Estimated by a model fitted to DFT

We ran ML-estimated r2SCAN+rVV10 on a film of TeO<sub>3</sub>(01-12) on GaAsO<sub>4</sub>(01-12) and found that its work of separation W<sub>sep</sub> is 1.8 J m⁻².

We ran ML-estimated r2SCAN+rVV10 on Fm-3m LaS(100) on F-43m SiC(100) (remark: this method failed a lab check: work of separation) and found that its work of separation W<sub>sep</sub> is 3.35 J m⁻².

When a film of Pt(111) on AlGaAs<sub>2</sub>(112) [zincblende (110)] is calculated with ML-estimated r2SCAN+rVV10 (remark: this method failed a lab check: work of separation), the work of separation W<sub>sep</sub> is 2.66 J m⁻².

When a film of Ca<sub>3</sub>SnO(110) on hexagonal CdS(11-20) is calculated with ML-estimated r2SCAN+rVV10, the work of separation W<sub>sep</sub> is 1.05 J m⁻².

When P63/mmc Ti(10-10) on I4/mcm CuAl2(110) is calculated with ML-estimated r2SCAN+rVV10, the work of separation W<sub>sep</sub> is 3.87 J m⁻².

We ran ML-estimated r2SCAN+rVV10 on a film of CaCN<sub>2</sub>(01-12) on rhombohedral LaAlO<sub>3</sub>(10-14) and found that its work of separation W<sub>sep</sub> is 1.07 J m⁻².

When Rh(001) on VC(110) (rock salt structure) is calculated with ML-estimated r2SCAN+rVV10 (remark: this method has passed no lab check, and failed one on pairs that react), the work of separation W<sub>sep</sub> is 5.25 J m⁻².

We ran ML-estimated r2SCAN+rVV10 on a film of LaPt<sub>2</sub>(100) on Ir(111) and found that its work of separation W<sub>sep</sub> is 3.47 J m⁻².

When a film of Cu(111) on TmTl(111) is calculated with ML-estimated r2SCAN+rVV10, the work of separation W<sub>sep</sub> is 2.32 J m⁻².

When P-3m1 ZrSe2(0001) on R-3m Cs2O(0001) is calculated with ML-estimated r2SCAN+rVV10, the work of separation W<sub>sep</sub> is 0.49 J m⁻².

We ran ML-estimated r2SCAN+rVV10 on C2/c Pd5B2(100) on P63/mmc Ru(10-10) and found that its work of separation W<sub>sep</sub> is 4.16 J m⁻².

We ran ML-estimated r2SCAN+rVV10 on Fm-3m Pd(100) on I41/amd MoB(001) and found that its work of separation W<sub>sep</sub> is 4.31 J m⁻².

When a film of Al(111) on Pd<sub>3</sub>Sn(100) is calculated with ML-estimated r2SCAN+rVV10, the work of separation W<sub>sep</sub> is 4.17 J m⁻².

We ran ML-estimated r2SCAN+rVV10 on a film of NaMgF<sub>3</sub>(001) on GaSb(110) and found that its work of separation W<sub>sep</sub> is 0.28 J m⁻².

We ran ML-estimated r2SCAN+rVV10 on a film of Ta(110) on AgAlS<sub>2</sub>(101) (remark: this method failed a lab check: work of separation) and found that its work of separation W<sub>sep</sub> is 2.39 J m⁻².

When a film of B<sub>13</sub>C<sub>2</sub>(0001) on PrCd(110) is calculated with ML-estimated r2SCAN+rVV10, the work of separation W<sub>sep</sub> is 3.01 J m⁻².

When a film of HfSiO<sub>4</sub>(100) on TmNiSb(110) is calculated with ML-estimated r2SCAN+rVV10, the work of separation W<sub>sep</sub> is 1.64 J m⁻².

When Os(0001) on LiGaO2(010) (β-NaFeO2 structure) is calculated with ML-estimated r2SCAN+rVV10 (remark: this method failed a lab check: a work of adhesion's change between two substrates), the work of separation W<sub>sep</sub> is 1.61 J m⁻².

When a film of LaNbO<sub>4</sub>(010) on Na<sub>2</sub>Te(111) is calculated with ML-estimated r2SCAN+rVV10, the work of separation W<sub>sep</sub> is 0.39 J m⁻².

We ran ML-estimated r2SCAN+rVV10 on a film of BaSnO<sub>3</sub>(100) on NaInSe<sub>2</sub>(10-14) and found that its work of separation W<sub>sep</sub> is 1.24 J m⁻².

When I4/mcm Hf2Si(101) on R-3m CaGa2As2(10-14) is calculated with ML-estimated r2SCAN+rVV10 (remark: this method failed a lab check: work of separation), the work of separation W<sub>sep</sub> is 1.97 J m⁻².

When a film of Ni<sub>3</sub>N(0001) on WTe<sub>2</sub>(001) is calculated with ML-estimated r2SCAN+rVV10, the work of separation W<sub>sep</sub> is 1.65 J m⁻².

We ran ML-estimated r2SCAN+rVV10 on a film of KLaTe<sub>2</sub>(0001) on Na<sub>3</sub>Sb(0001) and found that its work of separation W<sub>sep</sub> is 0.56 J m⁻².

We ran ML-estimated r2SCAN+rVV10 on Be(0001) on HfC(001) (rock salt structure) (remark: this method has passed no lab check, and failed one on pairs that react) and found that its work of separation W<sub>sep</sub> is 2.14 J m⁻².